Estimates, from a fitted model

Columns: ML-estimated Young's modulus [GPa]; ML-estimated formation enthalpy [eV per atom]; ML-estimated modulus of compression [GPa]
cubic Ta0.8V0.2B (Fm-3m) 528, -0.83, 292
In0.3Si2.06W0.7 314, -0.21, 178
hexagonal Al2C (P63/mmc) 229, -0.19, 140
Mg1.6Pt0.4 76, -0.42, 61
NbO2Ti 292, -2.52, 211
La0.21Ce0.79 34.3, -0.07, 22.1
YB2Ru2 177, -0.55, 181
AlHf3N 243, -1.04, 160
La2O7C2 101, -2.81, 90
Zr0.1Ta0.9C 514, -0.76, 332
Mg0.51Ca0.49S 108, -2.10, 66
Al4CeCu 134, -0.44, 87
Gd2Zr1.8C0.2O7 209, -3.73, 168
Pm-3m Ti3AlN 208, -1.02, 156
Dy6Ta3NdO18 206, -3.68, 158
Ta9Pd31 251, -0.38, 217
Ti0.65W0.35C 523, -0.74, 297
Fe7Ti6 230, -0.22, 182
Al8In4Y 76, -0.14, 68
NbNi2 216, -0.23, 202
C3TiWZr 470, -0.75, 272
La0.95Y0.05 36.7, -0.03, 27.9
NbFeBi 179, -0.04, 141
Nb2O15V4 98, -2.49, 70
CMo 546, -0.19, 351
Mn0.32Fe0.68NiGe 161, -0.27, 147
Ta0.55Pt0.45C 303, -0.21, 279
Mo0.8O0.2S2 52, -0.70, 32.6
La4Zn39 140, -0.24, 81
Fm-3m ZrC0.9306N0.0094 406, -1.07, 223
Fe2Hf0.8Ti0.2 212, -0.28, 176
Ta0.96Rh0.04 182, -0.05, 203